Neural-network predictions for known or invented materials (not first-principles results):

Compound & Space group & Theory & Ionization potential [eV] \\
\hline
(100) tetragonal BeP$_2$Sn surface & I$\bar{4}$2d, no. 122 & ML-r²SCAN & 5.38 \\
(110) tetragonal CsFH$_2$Sr surface & P4/mmm, no. 123 & ML-r²SCAN & 3.97 \\